Estimates for ideal, clean interfaces

With ML-r²SCAN+rVV10, we obtain for TaB(010) (Cmcm) covered by YPt<sub>3</sub>(110) (Pm-3m) a work per unit area to separate the interface into two free surfaces of 5.3 J/m2.
With ML-r²SCAN+rVV10, we obtain for P6/mmm LaGa2(0001) on P63/mmc Na3P(0001) (remark: this method failed a lab check: work of separation) a work per unit area to separate the interface into two free surfaces of 0.92 J/m2.
With ML-r²SCAN+rVV10, we obtain for I4/mmm Y2BiO2(001) on Im-3m Cr(100) a work per unit area to separate the interface into two free surfaces of 2.06 J/m2.
With ML-r²SCAN+rVV10, we obtain for P63/mcm Ti5Si3(10-10) on I-42d CuBS2(101) (remark: this method failed a lab check: work of separation) a work per unit area to separate the interface into two free surfaces of 2.83 J/m2.
With ML-r²SCAN+rVV10, we obtain for K<sub>3</sub>As(0001) (P6<sub>3</sub>/mmc) covered by TbHg(111) (Pm-3m) (remark: this method failed a lab check: work of separation) a work per unit area to separate the interface into two free surfaces of 1.02 J/m2.
Calculations on InBr(110) (Cmcm) covered by La<sub>2</sub>Zr<sub>2</sub>O<sub>7</sub>(110) (Fd-3m) with ML-r²SCAN+rVV10 yield a work per unit area to separate the interface into two free surfaces of 0.44 J/m2.
Calculations on Hf(10-11) (P6<sub>3</sub>/mmc) covered by Ni<sub>2</sub>Si(001) (Pnma) with ML-r²SCAN+rVV10 yield a work per unit area to separate the interface into two free surfaces of 5.22 J/m2.
With ML-r²SCAN+rVV10, we obtain for HfSi<sub>2</sub>(010) (Cmcm) covered by NdTe(100) (Fm-3m) a work per unit area to separate the interface into two free surfaces of 1.88 J/m2.
With ML-r²SCAN+rVV10, we obtain for P4/mmm MnGa(001) on I-42d CuGaSe2(103) (remark: this method failed a lab check: work of separation) a work per unit area to separate the interface into two free surfaces of 2.3 J/m2.
Calculations on ZnWO<sub>4</sub>(110) (P2/c) covered by NiAl(110) (Pm-3m) with ML-r²SCAN+rVV10 (remark: this method failed a lab check: work of separation) yield a work per unit area to separate the interface into two free surfaces of 1.35 J/m2.
Calculations on Pnma HfSi(001) on I41/a BaAu2O4(112) with ML-r²SCAN+rVV10 (remark: this method failed a lab check: work of separation) yield a work per unit area to separate the interface into two free surfaces of 4.39 J/m2.
Calculations on Cs<sub>2</sub>TeBr<sub>6</sub>(100) (Fm-3m) covered by Cr(100) (Im-3m) with ML-r²SCAN+rVV10 (remark: this method failed a lab check: work of separation) yield a work per unit area to separate the interface into two free surfaces of 0.36 J/m2.
With ML-r²SCAN+rVV10, we obtain for YMg(100) (Pm-3m) covered by YPt<sub>3</sub>(110) (Pm-3m) a work per unit area to separate the interface into two free surfaces of 4.41 J/m2.
With ML-r²SCAN+rVV10, we obtain for the Mo(110)/anti-rutile-structured Ti<sub>2</sub>N(101) interface (remark: this method has passed no lab check, and failed one on pairs that react) a reversible work per unit area to separate the interface into two free surfaces of 3.79 J/m2.
Calculations on NbC(100) (Fm-3m) covered by TaAs(103) (I4<sub>1</sub>md) with ML-r²SCAN+rVV10 yield a work per unit area to separate the interface into two free surfaces of 1.15 J/m2.
With ML-r²SCAN+rVV10, we obtain for BeO(10-10) (P6<sub>3</sub>mc) covered by VP(10-10) (P6<sub>3</sub>/mmc) (remark: this method failed a lab check: work of separation) a work per unit area to separate the interface into two free surfaces of 0.4 J/m2.
Calculations on Fm-3m Pt(111) on Pm-3m SrMg(110) with ML-r²SCAN+rVV10 yield a work per unit area to separate the interface into two free surfaces of 3.48 J/m2.
Calculations on P-6m2 WN(0001) on Fm-3m ZrO2(111) with ML-r²SCAN+rVV10 (remark: this method failed a lab check: work of separation) yield a work per unit area to separate the interface into two free surfaces of 2.48 J/m2.
With ML-r²SCAN+rVV10, we obtain for Pm-3n V3Sb(100) on P63/mmc Mg(10-11) a work per unit area to separate the interface into two free surfaces of 2.05 J/m2.
With ML-r²SCAN+rVV10, we obtain for YAg(100) (Pm-3m) covered by MoP(10-11) (P-6m2) a work per unit area to separate the interface into two free surfaces of 3.32 J/m2.
With ML-r²SCAN+rVV10, we obtain for Ag(100) (Fm-3m) covered by ZrW<sub>2</sub>(100) (Fd-3m) a work per unit area to separate the interface into two free surfaces of 3.05 J/m2.
With ML-r²SCAN+rVV10, we obtain for ZnTe(110) (F-43m) covered by AgAlTe<sub>2</sub>(110) (I-42d) a work per unit area to separate the interface into two free surfaces of 0.85 J/m2.
Calculations on the Tl(0001)/rock salt-structured VC(110) interface with ML-r²SCAN+rVV10 (remark: this method has passed no lab check, and failed one on pairs that react) yield a reversible work per unit area to separate the interface into two free surfaces of 1.83 J/m2.
Calculations on YCuS<sub>2</sub>(100) (Pnma) covered by InGaSb<sub>2</sub>(001) (P-4m2) [zincblende (100)] with ML-r²SCAN+rVV10 yield a work per unit area to separate the interface into two free surfaces of 0.47 J/m2.